formula & space group & theory & result \\
\hline
GeH₄LiN₃ & P2₁/c, No. 14 & ML-r2SCAN+rVV10 & hole effective mass 4.1 mₑ \\
PO₃F & Pc, No. 7 & ML-r2SCAN+rVV10 & hole effective mass 8.9 mₑ \\
TcClF₃ & P2₁/c, No. 14 & ML-r2SCAN+rVV10 & hole effective mass 18.9 mₑ \\
Mg₇Mn₅O₁₂ & P3m1, No. 156 & ML-r2SCAN+U & hole effective mass 6.7 mₑ \\
Sc2Si2O7 & P-1 & ML-HSE06 with spin-orbit coupling where it matters, averaged at 300 K, over all directions & HSE06 mean hole effective mass mh* 7.0 mₑ \\
Li₁₂Ge₃TeSe₁₄ & C2, No. 5 & ML-r2SCAN+rVV10 & hole effective mass 2.13 mₑ \\
C₁₆H₁₃ClO₃S & P1̄, No. 2 & ML-r2SCAN+rVV10 & hole effective mass 10.0 mₑ \\
Li2Se & Fm-3m & ML-r2SCAN+rVV10 & hole effective mass 1.02 mₑ \\
Zn5Co2O8 & P-43n & ML-r2SCAN+U & hole effective mass 4.1 mₑ \\
K2TlInI4 & P2/m & ML-r2SCAN+rVV10 & hole effective mass 2.01 mₑ \\
SrGeSeO₆ & P3̄1c, No. 163 & ML-r²SCAN & hole effective mass 8.1 mₑ \\
AgIn3P2Se2 & P-4m2 & ML-HSE06 with spin-orbit coupling where it matters, averaged at 300 K, over all directions & HSE06 mean hole effective mass mh* 0.67 mₑ \\